Estimated by a model fitted to DFT

Q: What does estimated r2SCAN+rVV10 give for a V$_{2}$AlC(0001)/WP$_{2}$(010) junction?
A: The W$_{sep}$ is 3.85 J m-2.

Task: estimate the estimated r2SCAN+rVV10 result for a NdHg(110)/Ir$_{2}$Si(100) junction.
Answer: W$_{sep}$ 3.73 J m-2

Q: What does estimated r2SCAN+rVV10 give for Pmmn RuB2(110) on Cmcm Sr2Ta2O7(010) (remark: this method failed a lab check: work of separation)?
A: The W$_{sep}$ is 1.19 J m-2.

Q: What does estimated r2SCAN+rVV10 give for a Nb(110)/orthorhombic SrZrO$_{3}$(001) junction (remark: this method failed a lab check: work of separation)?
A: The W$_{sep}$ is 2.06 J m-2.